# Output of a DFT surrogate for real and hypothetical materials (not first-principles results)

ML-r²SCAN+rVV10 with HSE06 band edges run on monoclinic ZnV2O6(10-1) deposited on rhombohedral LaAlO3(01-12) finished: valence offset (film less substrate) = -1.13 eV
ML-r²SCAN+rVV10 run on ZrAl3 (Pm-3m, No. 221), (111)-oriented surface finished: work function = 4.43 eV
ML-DFT-HSE06 run on Sr2CoTaO6 (Fm-3m, No. 225), aluminum dopant on a strontium site (remark: further charges may be stable) finished: transition level above valence band (+1/0) = 2.69 eV
ML-DFT-r2SCAN run on Sr2Ga7Ge (P-4m2, No. 115), (114)-oriented surface finished: surface energy = 0.68 J/m²
ML-RPBE run on CaCoTe2 (Cmcm, No. 63), (041)-oriented surface finished: adsorption energy of CO by RPBE = -0.60 eV
ML-r²SCAN+rVV10 run on Li(110)/BaSO4(001) (baryte structure) stack (remark: this method failed a lab check) finished: work of separation = 0.51 J/m²
ML-DFT-r2SCAN run on YGa3O4 (Cm), neutral Y vacancy, Y-rich finished: formation energy = 9.47 eV
ML-DFT-r2SCAN run on BiMgN (R-3m) finished: predicted band gap = 0.00 eV